Machine-learning estimates for real and hypothetical materials:

Calculations on Ni3SO6 (space group Ia-3) with ML-r²SCAN yield an elastic shear modulus of 89 GPa.